A fitted model's guesses for known or invented materials (not first-principles results)

Calculations on GdNbO4 (C2/c, monoclinic) with ML-DFT-r2SCAN yield a highest longitudinal phonon frequency at gamma of 832 cm-1. Calculations on LaAgTe2 (P-42_1m, tetragonal) with ML-r²SCAN+rVV10 yield a highest longitudinal phonon frequency at gamma of 166 cm-1. With ML-DFT-r2SCAN, we obtain for Ba4ZrSb4 (P-1) a highest longitudinal phonon frequency at gamma of 223 cm-1. With ML-DFT-r2SCAN, we obtain for Bi2(SO3)3 (P21/c) a highest longitudinal phonon frequency at gamma of 1089 cm-1. With ML-r²SCAN+U, we obtain for Sc3TiV8O18 (P2/c, monoclinic) a highest longitudinal phonon frequency at gamma of 716 cm-1. Calculations on TeS (P6_3mc, hexagonal) with ML-r²SCAN+rVV10 yield a highest longitudinal phonon frequency at gamma of 341 cm-1. Calculations on SnTe2S6 (C2/m) with ML-DFT-r2SCAN yield a highest longitudinal phonon frequency at gamma of 336 cm-1. With ML-r²SCAN+rVV10, we obtain for MgInAlSe4 (C2/m, monoclinic) a highest longitudinal phonon frequency at gamma of 423 cm-1. Calculations on Li3NbTe4 (P-43m, cubic) with ML-r²SCAN+rVV10 yield a highest longitudinal phonon frequency at gamma of 350 cm-1. With ML-r²SCAN+rVV10, we obtain for Cd2PCl (R-3m) a highest longitudinal phonon frequency at gamma of 353 cm-1. Calculations on Ba2ZnSi2O7 (C2/c) with ML-DFT-r2SCAN yield a highest longitudinal phonon frequency at gamma of 1047 cm-1. With ML-r²SCAN+rVV10, we obtain for Rb2KTlI4 (P2/m, monoclinic) a highest longitudinal phonon frequency at gamma of 135 cm-1. With ML-DFT-r2SCAN, we obtain for Be2MoO4(SiO3) (P2_1, monoclinic) a highest longitudinal phonon frequency at gamma of 1204 cm-1. With ML-DFT-r2SCAN, we obtain for Y2AlF9 (P-3m1, trigonal) a highest longitudinal phonon frequency at gamma of 710 cm-1. With ML-DFT-r2SCAN, we obtain for YLiSeTe (Cmm2, orthorhombic) a highest longitudinal phonon frequency at gamma of 346 cm-1. With ML-r²SCAN+U, we obtain for BiTeO(PO4) (P21/c) a highest longitudinal phonon frequency at gamma of 1093 cm-1.